Estimates, from a fitted model

For each compound: ML-estimated band gap [electron volts]; ML-estimated average volume per atom [Å³ per atom]; ML-estimated heat conductivity [W m⁻¹ K⁻¹]; ML-estimated Debye temperature [kelvin]; ML-estimated melting point [K]
AlV4Se8: 0.18, 19.73, 2.0, 295, 1442
Sr5(Bi7O13)2: 2.80, 17.45, 1.4, 223, 1249
Mo0.82W0.18S0.4Se1.6: 1.69, 19.67, 22, 260, 1447
SrZn0.4Mg1.6N2: 2.52, 14.61, 3.3, 497, 1566
LaO2Se: 3.27, 17.85, 3.6, 290, 1611
Cu0.5S3.9Pb1.75GeSe0.1: 1.55, 23.5, 0.57, 205, 1041
AsIHg3N4: 1.85, 19.90, 1.5, 176, 828
GePrAgSe3: 1.54, 24.5, 0.64, 210, 1164
KCl0.25F0.75: 9.02, 22.3, 4.1, 295, 1076
FeCu2SiTe4: 1.18, 25.7, 2.9, 217, 985
SrTe0.02S1.98: 2.45, 24.4, 2.0, 297, 1384
GeSi0.4P0.6: 0.93, 20.4, 7.8, 362, 984
Ba2CaAl2O6: 5.97, 14.75, 2.0, 410, 1901
MnH4C4O6: 3.48, 10.72, 2.2, 340, 603
Cs4BaCl6: 7.59, 37.2, 0.56, 154, 991
Ba2S0.75Se0.25Te: 3.07, 37.6, 2.2, 191, 1943
InP0.9Sb0.1: 1.12, 26.2, 14, 286, 1186
BeSbAg: 0.62, 18.04, 9, 251, 1044
KFeCr2O8: 1.51, 15.16, 2.8, 323, 1045
Ce0.78Sm0.22O1.8: 3.21, 13.92, 5.9, 431, 2671
DyLuAl2I2O5: 4.88, 18.51, 2.2, 281, 1819
MnSnN2: 1.32, 12.09, 16, 476, 1633
FeN4S3.96O0.04Cl3: 2.55, 22.1, 2.9, 188, 418
EuSeBr: 1.64, 28.5, 1.4, 175, 1288
RbLa2CuSe4: 1.80, 28.7, 1.1, 208, 1429
Fe2Os2S7: 1.24, 15.05, 8, 440, 1508
Pm-3m SrNbSe2N: 0.95, 20.6, 1.6, 265, 1522
Pnma Sr2.9Mg0.1GeO: 0.80, 25.5, 0.9, 302, 1660
Cs3Mo2O9: 3.91, 20.8, 1.2, 184, 1012
HfSe0.8S2.2: 1.71, 21.0, 3.7, 240, 1487
Lu0.7Nd0.3VO4: 3.59, 13.47, 6.3, 398, 1989
Tl0.98Au0.02P5: 1.44, 22.9, 2.0, 213, 776